# Neural-network predictions for materials that may not exist

crystal & symmetry & case & method & work function [eV] \\
\hline
Zr$_{6}$Hf$_{8}$C$_{3}$N$_{2}$O & R$\bar{3}$, #148 & (01$\bar{1}$2) slab & ML-DFT (r2SCAN) & 3.40 \\
Bi$_{6}$In$_{8}$Ca & R$\bar{3}$, #148 & (02$\bar{2}$1) slab & ML-r2SCAN+rVV10 & 4.08 \\